A fitted model's guesses for possibly hypothetical materials:

Task: estimate the ML-r2SCAN+U+rVV10 result for a neutral F vacancy in triclinic F1 Mn5 O9 [#1] (F-rich).
Answer: formation energy 3.54 eV